Approximate values from a learned model for materials that may not exist (not calculations).

NaMg₆GaO₈ [Fm3̄m], neutral O monovacancy, oxygen-rich environment by ML-r²SCAN => formation enthalpy 6.33 eV
Fe₂Al₅ [P6₃/mmc], (0001) surface by ML-RPBE => CO adsorption energy (RPBE) -1.05 eV